Neural-network predictions (not first-principles results):

Ga2ZrO5 (P4/mmm), at 300 K by ML-r2SCAN => κ_L (isotopically pure) 4 W/(m K)
AgNbO3/PbTi0.5Hf0.5O3 heterojunction, (001) orientation, at the in-plane lattice constant of SrSnO3 by an ML model of a dielectric-dependent hybrid+SOC (remark: this method failed a lab check) => conduction band step from the first layer to the second layer 1.1 eV
HgCd2Te3 (Cmc21, no. 36), Te_Cd center, growth conditions most conducive to defect formation by ML-r2SCAN+rVV10 with HSE06 band edges (remark: further charges may be stable) => formation energy ΔE_f with the Fermi level at the center of the bandgap 1.3 eV
Y2ZnAl2 (C2/m, no. 12) by ML-r2SCAN => formation energy -0.5 eV/atom
Li2CdSiS4 (Pmn21, no. 31), Va_Si center, growth conditions most conducive to defect formation by ML-r2SCAN+rVV10 with HSE06 band edges (remark: further charges may be stable) => formation energy ΔE_f with the Fermi level at the center of the bandgap 2.7 eV
Al (110) (Fm-3m)/GeO2 (10-11) (P3121) Schottky contact by ML-r2SCAN+rVV10 with HSE06 band edges (remark: this method failed a lab check) => electron injection barrier 0.3 eV
MgPd5 (P6/mmm), neutral Mg vacancy, Mg-rich by ML-r2SCAN => defect formation enthalpy ΔH_f 3.4 eV
monolayer BiOCl on TiTe2 by ML-r2SCAN+rVV10 => unrelaxed separation energy per unit area 0.2 J/m²